Estimates for ideal, clean interfaces

## Pb(111) coating on thortveitite-type Y2Si2O7(111)
ML-r²SCAN+rVV10 results
remark: this method failed a lab check: a work of adhesion's change between two substrates
interface separation energy: 0.46 J m-2

## YbIn(110) (Pm-3m) on a HoRh(110) (Pm-3m) substrate
ML-r²SCAN+rVV10 results
work of separation per unit area: 2.18 J m-2

## MoB(001) (I41/amd) on a Ba2Nb5O9(001) (P4/mmm) substrate
ML-r²SCAN+rVV10 results
work of separation per unit area: 1.47 J m-2

## R-3 Y6WO12(01-12) on F-43m Li2AgSb(110)
ML-r²SCAN+rVV10 results
work of separation per unit area: 1.14 J m-2

## ZrSiSe(001) (P4/nmm) on an AgGaTe2(110) (I-42d) substrate
ML-r²SCAN+rVV10 results
remark: this method failed a lab check: work of separation
work of separation per unit area: 0.22 J m-2

## Fm-3m Th(100) on P63/mmc Ti3Al(0001)
ML-r²SCAN+rVV10 results
work of separation per unit area: 2.98 J m-2

## Fm-3m VN(100) on P-6m2 WN(10-10)
ML-r²SCAN+rVV10 results
work of separation per unit area: 2.26 J m-2

## Pm-3m RuAl(111) on Pm-3m YMg(110)
ML-r²SCAN+rVV10 results
work of separation per unit area: 3.79 J m-2

## Sn(100) (I41/amd) on a MgTe(10-10) (P63mc) substrate
ML-r²SCAN+rVV10 results
remark: this method failed a lab check: work of separation
work of separation per unit area: 0.47 J m-2

## Tm(10-11) (P63/mmc) on a MgSiAs2(110) (I-42d) substrate
ML-r²SCAN+rVV10 results
remark: this method failed a lab check: work of separation
work of separation per unit area: 2.5 J m-2

## Mo(100) (Im-3m) on a Rb2S(111) (Fm-3m) substrate
ML-r²SCAN+rVV10 results
remark: this method failed a lab check: work of separation
work of separation per unit area: 0.66 J m-2

## Fd-3m YIr2(111) on P4/nmm BiOCl(001)
ML-r²SCAN+rVV10 results
remark: this method failed a lab check: work of separation
work of separation per unit area: 1.27 J m-2